These calculated values have been blurred a little, so none is exact.

In approximate r2SCAN, the transition level above valence band (+1/0) associated with the Na_{i}–Zn_{Si} pair in Si (remark: at or just beyond a band edge in HSE06) is -0.10 eV.
Question: For the S-doped Ru (11-22) grain boundary (dopant at interstitial position 1, small-volume Ru site vacant), what is the segregation energy per defect in approximate LDA (VASP, on a learned potential's structure, mesh ang: 40)? Answer: about -1.30 eV.
Density functional theory with approximate r2SCAN puts the shift of the band offsets (GaAs less Ge) for Si substituting for Ge at the interface between GaAs and the Ge(110) substrate (0.73 × 10¹⁴ atoms per square centimeter) at about 0.0 eV.
The approximate r2SCAN data give the transition level above valence band (+2/0) for the F_{i}–N_{C} pair in 4H-SiC (P6_3mc) as 0.34 eV.
For tantalum hopping between interstitial positions in SiC (P6_3mc, 4H, q=0, unpaired electrons: 1), we find the approximate HSE06 migration barrier (within the (0 0 1) plane) to be 2.0 eV.
Estimated binding energy (positive if they attract) (between neutral defects) for B on Al's site next to Hf on Al's site in wurtzite AlN (P63mc) (approximate HSE06): about 0.01 eV.
Turning to the V_{O}–F_{O} pair in HfSiO4 (I4_1/amd), the approximate HSE06 transition level below conduction band (-2/-3) amounts to 0.7 eV.
Modelling the C_{i}–Ge_{C} pair in cubic diamond (C) with approximate HSE06, one finds that the binding energy (positive if they attract) (Fermi level at the valence band's top) is 1.5 eV.
The value we adopt for the approximate HSE06 with spin–orbit coupling electron barrier from the first layer into the second of a Ge/Ga0.5625In0.4375P heterostructure on a (110) Ge substrate (remark: this method failed a lab check: barrier for electrons) is 0.1 eV.
We report the approximate HSE06 transition level above valence band (+1/0) for a Si_{Zr} center in monoclinic ZrO2 as 0.62 eV.
